Estimated by a model fitted to DFT

C49 ZrSi2(010)/monoclinic As2Te3(100); estimated r2SCAN+rVV10 (remark: this method failed a lab check: work of separation); work of separation per unit area: 2.19 J/m2
trigonal TiTe2(0001)/B35 CoSn(10-10); estimated r2SCAN+rVV10; work of separation per unit area: 1.12 J/m2
P63/mmc Be(10-10) on P6/mmm YCo5(10-10); estimated r2SCAN+rVV10; work of separation per unit area: 4.27 J/m2
hexagonal TaSi2(10-10)/tetragonal PdS(101); estimated r2SCAN+rVV10 (remark: this method failed a lab check: work of separation); work of separation per unit area: 2.83 J/m2